Neural-network predictions for known or invented materials (not first-principles results):

Within ML-r2SCAN+rVV10 with HSE06 band edges, a substitutional Sb impurity at the Te site (Sb_{Te}) in cubic BaTe (barium telluride) (Fm-3m, No. 225) (defect formation energy minimized over growth conditions) (remark: further charges may be stable) is found to have a defect formation energy at the valence band maximum (q = +1) of 0.60 eV.
Within ML-r2SCAN+rVV10 with HSE06 band edges, H in an interstitial position (H_{i}) in orthorhombic K3TaSe4 (potassium tantalum selenide) (Pnma, No. 62) (defect formation energy minimized over growth conditions) (remark: further charges may be stable) is found to have a defect formation energy at the valence band maximum (q = +1) of 0.30 eV.
Antisite S on the Bi sublattice (S_{Bi}) in rhombohedral Bi2Te2S (R-3m, No. 166) (defect formation energy minimized over growth conditions) was studied in ML-r2SCAN+rVV10 with HSE06 band edges (remark: further charges may be stable), where its defect formation energy at the valence band maximum (q = +1) equals 1.42 eV.
Interstitial Ta in NpTaO6 (C2/m) (in the growth that favours it most) was studied in ML-r2SCAN with HSE06 band edges (remark: further charges may be stable), where its defect formation energy at the valence band maximum (q = +1) equals 1.50 eV.
Within ML-r2SCAN with HSE06 band edges, Cl on Se's site in BiRhSe (P213) (in the growth that favours it most) (remark: further charges may be stable) is found to have a defect formation energy at the valence band maximum (q = +1) of 0.18 eV.
C on O's site in Mg3ZrO5 (C2/m) (in the growth that favours it most) was studied in ML-r2SCAN with HSE06 band edges (remark: further charges may be stable), where its defect formation energy at the valence band maximum (q = +1) equals 1.67 eV.
Within ML-r2SCAN+rVV10 with HSE06 band edges, a substitutional F impurity at the Se site (F_{Se}) in cubic ordered CdTe0.75Se0.25 (P-43m, No. 215) (defect formation energy minimized over growth conditions) (remark: further charges may be stable) is found to have a defect formation energy at the valence band maximum (q = +1) of 0.33 eV.
Antisite In on the Zn sublattice (In_{Zn}) in orthorhombic AgZn2InS4 (silver zinc indium sulfide) (Pmn2_1, No. 31) (defect formation energy minimized over growth conditions) was studied in ML-r2SCAN with HSE06 band edges (remark: further charges may be stable), where its defect formation energy at the valence band maximum (q = +1) equals -1.19 eV.
Within ML-r2SCAN+rVV10 with HSE06 band edges, Ti vacancy in TiGeTe4 (Cmc21) (in the growth that favours it most) (remark: further charges may be stable) is found to have a defect formation energy at the valence band maximum (q = +1) of 1.52 eV.
Within ML-r2SCAN with HSE06 band edges, Ta on Nb's site in Cu3NbSe2S2 (Cmm2) (in the growth that favours it most) (remark: further charges may be stable) is found to have a defect formation energy at the valence band maximum (q = +1) of 0.20 eV.
Within ML-r2SCAN with HSE06 band edges, a substitutional Cl impurity at the O site (Cl_{O}) in trigonal GaBiTeO6 (P312, No. 149) (defect formation energy minimized over growth conditions) (remark: further charges may be stable) is found to have a defect formation energy at the valence band maximum (q = +1) of 0.43 eV.
A substitutional F impurity at the S site (F_{S}) in tetragonal CdCuAgSiS4 (I-4, No. 82) (defect formation energy minimized over growth conditions) was studied in ML-r2SCAN with HSE06 band edges (remark: further charges may be stable), where its defect formation energy at the valence band maximum (q = +1) equals 0.26 eV.
Within ML-r2SCAN+rVV10 with HSE06 band edges, a substitutional Te impurity at the Sb site (Te_{Sb}) in orthorhombic Sb2S3 (Pnma, No. 62) (defect formation energy minimized over growth conditions) (remark: further charges may be stable) is found to have a defect formation energy at the valence band maximum (q = +1) of -0.53 eV.
Within ML-r2SCAN with HSE06 band edges, a substitutional Co impurity at the Sr site (Co_{Sr}) in rhombohedral SrSnO3 (strontium tin oxide) (R-3, No. 148) (defect formation energy minimized over growth conditions) (remark: further charges may be stable) is found to have a defect formation energy at the valence band maximum (q = +1) of -0.92 eV.
A substitutional Cr impurity at the Ti site (Cr_{Ti}) in monoclinic PbTi2O5 (lead titanium oxide) (C2/c, No. 15) (defect formation energy minimized over growth conditions) was studied in ML-r2SCAN with HSE06 band edges (remark: further charges may be stable), where its defect formation energy at the valence band maximum (q = +1) equals -0.73 eV.
Within ML-r2SCAN+rVV10 with HSE06 band edges, La on Cd's site in CdS (P63mc) (in the growth that favours it most) (remark: further charges may be stable) is found to have a defect formation energy at the valence band maximum (q = +1) of -0.62 eV.
A substitutional N impurity at the O site (N_{O}) in weberite Ca2Sb2O7 (defect formation energy minimized over growth conditions) was studied in ML-r2SCAN with HSE06 band edges (remark: further charges may be stable), where its defect formation energy at the valence band maximum (q = +1) equals 2.52 eV.
Within ML-r2SCAN with HSE06 band edges, a substitutional Cl impurity at the O site (Cl_{O}) in orthorhombic Ca2TiO4 (calcium titanium oxide) (Pnma, No. 62) (defect formation energy minimized over growth conditions) (remark: further charges may be stable) is found to have a defect formation energy at the valence band maximum (q = +1) of -2.55 eV.
A substitutional Sb impurity at the Te site (Sb_{Te}) in chalcopyrite AlAgTe2 (defect formation energy minimized over growth conditions) was studied in ML-r2SCAN+rVV10 with HSE06 band edges (remark: further charges may be stable), where its defect formation energy at the valence band maximum (q = +1) equals 1.15 eV.
Within ML-r2SCAN+rVV10 with HSE06 band edges, a substitutional Eu impurity at the Ca site (Eu_{Ca}) in tetragonal CaGa2Te4 (calcium gallium telluride) (P4/nbm, No. 125) (defect formation energy minimized over growth conditions) (remark: further charges may be stable) is found to have a defect formation energy at the valence band maximum (q = +1) of -0.24 eV.
A substitutional Al impurity at the Be site (Al_{Be}) in tetragonal HgBeSe2 (mercury beryllium selenide) (I-42d, No. 122) (defect formation energy minimized over growth conditions) was studied in ML-r2SCAN with HSE06 band edges (remark: further charges may be stable), where its defect formation energy at the valence band maximum (q = +1) equals -1.03 eV.
Antisite In on the Hg sublattice (In_{Hg}) in orthorhombic CuHg2InO4 (copper mercury indium oxide) (Pmn2_1, No. 31) (defect formation energy minimized over growth conditions) was studied in ML-r2SCAN with HSE06 band edges (remark: further charges may be stable), where its defect formation energy at the valence band maximum (q = +1) equals -0.21 eV.
A substitutional Cl impurity at the O site (Cl_{O}) in monoclinic Ba2SrWO6 (barium strontium tungsten oxide) (C2/m, No. 12) (defect formation energy minimized over growth conditions) was studied in ML-r2SCAN with HSE06 band edges (remark: further charges may be stable), where its defect formation energy at the valence band maximum (q = +1) equals -1.68 eV.
A substitutional F impurity at the Se site (F_{Se}) in orthorhombic CuP2Se (Pbca, No. 61) (defect formation energy minimized over growth conditions) was studied in ML-r2SCAN+rVV10 with HSE06 band edges (remark: further charges may be stable), where its defect formation energy at the valence band maximum (q = +1) equals 1.26 eV.